Estimates, from a fitted model

Columns: ML-estimated shear modulus G [GPa]; ML-estimated highest optical phonon frequency [cm^-1]; ML-estimated Youngs modulus [GPa]; ML-estimated melting point [K]; ML-estimated thermal conductivity k [W/mK]
NiSrSb = 27.7 220 74 1400 18.8
B0.9Si0.1 = 144 1100 341 1900 27.3
Fe3Sc2Ge3O12 = 64 820 166 1700 3.69
Eu0.8Ca0.2Fe2As2 = 34.6 290 87 1400 2.49
ScAl2.6Si0.4 = 65 380 160 1600 34.9
Mn2.33Zn0.1Fe0.47Ca0.12Al1.98Si3O12 = 96 1000 234 1700 4.15
Cr0.99P0.01O3 = 9.5 1100 24.2 490 4.52
Ni7ScTb = 63 300 172 1500 20.1